# A fitted model's guesses for materials that may not exist (not first-principles results)

ML-r2SCAN predicts that La4O3S3 (P1, #1) (calculated at 300 K) has a monoisotopic lattice thermal conductivity of 3.5 W/(m K).

ML-r2SCAN predicts that MgO9Sr3Ta2 (C2, #5) (calculated at 300 K) has a monoisotopic lattice thermal conductivity of 2.47 W/(m K).

ML-r²SCAN+rVV10 predicts that Be6Ga3Na3S14SbSr4 (P2_1, #4) has an average LTC at 300 K excluding isotope scattering, from r2SCAN Boltzmann transport calculations of 1.41 W/(m K).

ML-r2SCAN gives Fe2OS2Sr (P-3, #147) (calculated at 300 K) a monoisotopic lattice thermal conductivity of 3.9 W/(m K).

ML-r2SCAN gives In2MgP2 (P6_3/mmc, #194) (calculated at 300 K) a monoisotopic lattice thermal conductivity of 2.48 W/(m K).

ML-r2SCAN predicts that F8In2Mg3 (C2/m, #12) (calculated at 300 K) has a monoisotopic lattice thermal conductivity of 2.29 W/(m K).

ML-r2SCAN predicts that BaIn4Se10Sr3 (Pbca, #61) has an average LTC at 300 K excluding isotope scattering, from r2SCAN Boltzmann transport calculations of 0.53 W/(m K).

ML-r2SCAN predicts that AsLiO6Te (P4_2nm, #102) has an average LTC at 300 K excluding isotope scattering, from r2SCAN Boltzmann transport calculations of 18.1 W/(m K).